Surrogate-model predictions

monoclinic Ga2O3 in C2/m, tungsten diffusing interstitially, β-phase, charge state +4
functional: ML-predicted DFT-r2SCAN
migration barrier: 1.45 eV

monoclinic ZrO2 in P21/c, vanadium diffusing interstitially, monoclinic, charge state +2
functional: ML-estimated DFT-HSE06
migration barrier: 2.74 eV